Surrogate-model predictions for known or invented materials (not calculations)

With ML-r2SCAN with HSE06 band edges, we obtain for a Ce-on-Cd substitution in V2CdGe4O13 (Cmce, no. 64) (growth conditions giving the lowest defect formation energy) (remark: further charges may be stable) a formation energy with the Fermi level at midgap of 0.71 eV.

Calculations on Al0.6Zr0.4O1.7 on top of Si3Ge with ML-r2SCAN with hybrid band edges (remark: a learned potential made the glass; this method failed a lab check) yield a CBO (insulator relative to the semiconductor) of 1.73 eV.

With ML-HSE06+SOC, we obtain for the In0.125Al0.125Ga0.75As0.625P0.375/GaAs heterojunction, (110) orientation, at the in-plane lattice constant of GaAs (remark: this method failed a lab check) a hole barrier from the first layer into the second layer of -0.21 eV.

Calculations on a-Si30Se70 (at.%) with ML-r2SCAN+rVV10 (remark: a learned potential made the glass) yield an elastic modulus (E) of 12.0 GPa.

Calculations on IrTc on amorphous ZrO2 with ML-r²SCAN (remark: a learned potential made the glass; this method failed a lab check) yield an eWF of 4.51 eV.

Calculations on the neutral Cu vacancy in Co3Cu5 (P4/mmm, no. 123) (Cu-rich chemical potentials) with ML-r²SCAN yield a formation energy E_f of 1.11 eV.

Calculations on a two-layer La2PI2 slab with ML-r2SCAN+rVV10 (remark: this method failed a lab check) yield a work of separation of 0.207 J/m².

Calculations on Pnma CaTiO3(010) on I-42d CuInS2(110) with ML-r2SCAN+rVV10 with HSE06 band edges yield a hole barrier from the film into the substrate of -2.40 eV.

With ML-r2SCAN+rVV10 with HSE06 band edges, we obtain for the BiGaO3(010)/cubic ZrO2(110) interface a hole barrier from the film into the substrate of 0.38 eV.

Calculations on c-BN(110) covered by HfSi with ML-r²SCAN yield an interfacial energy γ of 2.95 J/m².

Calculations on SrNiF6(10-10) deposited on Cs2S3(110) with ML-r2SCAN+rVV10 (remark: this method failed a lab check) yield a work of separation of 0.78 J/m².

Calculations on CrMn3B8 (P63/mmc, no. 194) with ML-r²SCAN yield an incompressibility of 258 GPa.

With ML-r²SCAN, we obtain for amorphous Y72Sr15Al13 oxide (remark: a learned potential made the glass) a static relative permittivity εr of 16.3.

With ML-GGA-PBEsol, we obtain for HfTi2PtN (P4/mmm, no. 123) an incompressibility of 210 GPa.

Calculations on Ba4RhSe (C2/m, no. 12) with ML-r2SCAN+rVV10 (remark: without LO-TO splitting) yield a maximum zone-center phonon frequency (no LO-TO splitting) of 144 cm^-1.

With ML-r2SCAN+rVV10, we obtain for K2LaYS4 (P2/m, no. 10) an incompressibility of 46.3 GPa.